Surrogate-model predictions

Formula & Symmetry & System & Functional & Remark & Result \\
\hline
m-hafnium oxide & - & N_O-Na_Hf associate & estimated hybrid DFT (HSE06) & shallow levels aren't counted & ε(2-/4-) − E_v 2.9 eV \\
4H-silicon carbide & P63mc, no. 186 & migration of the Re_C–V_C pair, q = +2 & ML-estimated hybrid DFT (HSE06) & - & migration barrier 5.03 eV \\